Estimated by a model fitted to DFT

We ran estimated r2SCAN+rVV10 on Im-3m V(110) on P-3m1 Sm2O2S(01-11) (remark: this method failed a lab check: work of separation) and found that its ideal work of separation (W_sep) is 2.29 J m⁻².